# Output of a DFT surrogate for real and hypothetical materials

According to ML-r²SCAN+rVV10, Ge1 La4 O1 P2 in C2 has a predicted band gap of 0.00 eV.
According to ML-DFT-HSE06, a Ho-on-Ge substitution in As4 Ge2 Hg2 Mg3 Na3 P3 in P-1 (remark: further charges may be stable; 4f levels left out) has a transition level above valence band (+1/0) of 0.24 eV.